These calculated values have been blurred a little, so none is exact

* 4H-SiC (space group P6₃mc), pair made of H in an interstitial position and C-site B: approximate HSE complex binding energy for (B_{C}-Hᵢ)⁻² from B_{C}⁻¹ + Hᵢ⁻¹ (energy cost of separating the pair) -0.3 eV